Surrogate-model predictions

compound & symmetry & case & method & remark & result \\
\hline
monoclinic HfO2 & - & nearest-neighbour configuration of substitutional Na on the Hf site and an extra Li atom between lattice sites & ML-HSE06 & shallow levels aren't counted & 0/-2 level relative to the VBM 1.34 eV \\
3C-SiC & - & Co_i(+2) & ML-predicted HSE06 & - & rate-limiting migration barrier 2.48 eV \\
zinc-blende ZnSe & F-43m & vacant Zn site beside P on the Se site & ML-predicted HSE06 & shallow levels aren't counted & -1/-2 level, VBM-referenced 1.28 eV \\
zinc-blende ZnTe & - & -1 state of La_Zn bound to a nearest-neighbour Zn vacancy & ML-r2SCAN & - & hopping barrier for long-range diffusion 1.63 eV \\
α-quartz SiO2 & - & carbon at an oxygen site next to interstitial oxygen & ML-predicted HSE06 & shallow levels aren't counted & -1/-2 level relative to the VBM 6.69 eV \\
ZrO2 & P21/c & +1 state of interstitial Ta, monoclinic & ML-estimated r2SCAN & - & hopping barrier for long-range diffusion 2.63 eV \\
SiGe, ordered as zinc blende (the real alloy is random) & - & substitutional H on the Si site paired with Sb substituting for Si at nearest-neighbour distance & surrogate HSE06 & shallow levels aren't counted & position of the 0/-1 level above the VBM 0.21 eV \\
2H-WSe2 & - & Li atom occupying a W site beside a Li atom occupying a W site & estimated HSE06 & - & neutral complex dissociation energy 2.23 eV \\
wurtzite GaN & - & substitutional barium on the gallium sublattice paired with interstitial hydrogen & ML-HSE06 & - & energy released by the reaction Ba_Ga(+1) + H_i(+1) → Ba_Ga–H_i(+2) 0.55 eV \\
zinc-blende InP & F-43m & O_P-V_In pair & estimated HSE06 & shallow levels aren't counted & thermodynamic -1/-2 level above the valence band 0.76 eV \\
α-Al2O3 & - & V_O-Cu_i pair & ML-predicted HSE06 & shallow levels aren't counted & transition level for +2/+1 relative to the VBM 3.01 eV \\
Hf0.5Zr0.5O2 in hafnia's polar orthorhombic form, with Hf and Zr in alternate (001) planes & - & substitutional Mn on the Zr site next to Mg occupying one Zr site & surrogate HSE06 & - & binding energy when E_F lies at mid-gap -0.1 eV \\
cubic Y2O3 & Ia-3 & P on Y's site next to interstitial O & ML-estimated HSE06 & shallow levels aren't counted & transition level for +2/0 relative to the VBM 1.43 eV \\
Si & Fd-3m & Hf hopping via vacancies, diamond-cubic, on Si's site, paired with a vacancy of Si, charge +1 & ML-estimated HSE06 & - & energy barrier for diffusion (excluding formation) 2.35 eV \\
HfSiO4 & I41/amd & complex of Ta at a Hf site and a N_i interstitial & ML-predicted HSE06 & - & binding energy when E_F lies at the valence band's top -1.15 eV \\
CdTe & F-43m & Be_i, q = +2, zinc-blende & estimated r2SCAN & - & diffusion barrier 0.61 eV \\
rock-salt MgO & - & As_i in the +1 charge state & ML-estimated HSE06 & - & hopping barrier for long-range diffusion 0.97 eV \\
beta-Si3N4 & P63/m & Zn substituting for Si next to a Li_i interstitial & surrogate HSE06 & - & binding energy (positive if they attract) (Zn_Si(-1) + Li_i(+1) → Zn_Si–Li_i(0)) 1.04 eV \\
β-Ga2O3 & - & vacant O site as a nearest neighbour of a single C interstitial & ML-HSE06 & shallow levels aren't counted & +3/+2 charge-state transition energy above the VBM 1.73 eV \\
alpha-quartz GeO2 & P3121 & P on the O sublattice adjacent to the N_O substitutional defect & estimated HSE06 & shallow levels aren't counted & ε(+3/+2) above the valence band maximum 0.8 eV \\
wurtzite AlN & P63mc & W on Al's site next to Y on Al's site & surrogate HSE06 & shallow levels aren't counted & transition level above valence band (+3/+2) 1.56 eV \\
CuAu-I ordered InGaAs2 & - & O occupying one As site with Al occupying one Ga site as its nearest neighbour, an ordered alloy & ML-HSE06 & - & complex binding energy with E_F at the conduction band's bottom 0.36 eV \\
zinc-blende BAs & - & S at an As site next to a Na interstitial & ML-HSE06 & - & E_B (neutral) 1.07 eV \\
bulk 2H-MoS2 & - & W on Mo's site next to W on Mo's site & ML-predicted HSE06 & - & binding energy (positive if they attract) (W_Mo(0) + W_Mo(0) → W_Mo–W_Mo(0)) -0.17 eV \\